Cu3Ge(100)/NbAl4(001) (Pnnm) by ML-r²SCAN+rVV10 (remark: this method failed a lab check) → W_sep 2.75 J/m2